Calculated results with some random noise added

Q: What does approximate HSE06 give for carbon on the oxygen site paired with zinc at an aluminum site in α-Al2O3?
A: The binding energy associated with C_O(0) + Zn_Al(-1) → C_O–Zn_Al(-1) is 0.42 eV.

Q: What does approximate HSE06 give for the P_C-P_Si complex in 4H-SiC (space group P63mc)?
A: The binding energy of the complex formed via P_C(+1) + P_Si(+1) → P_C–P_Si(+2) is -0.43 eV.

Task: estimate the approximate HSE06 result for the Al_Zr-F_O complex in m-ZrO2.
Answer: binding energy associated with Al_Zr(-1) + F_O(+1) → Al_Zr–F_O(0) 0.71 eV

Task: estimate the approximate HSE06 result for a Ga_Hf substitution beside carbon in place of one oxygen atom in Hf0.5Zr0.5O2 in hafnia's polar orthorhombic form, with Hf and Zr in alternate (001) planes.
Answer: binding energy of the neutral pair 3.76 eV